crystal; space group; theory; hyperbolic window width [eV]
Nb3Ag2; I4/mmm, #139; ML-DFT (r2SCAN); 0.000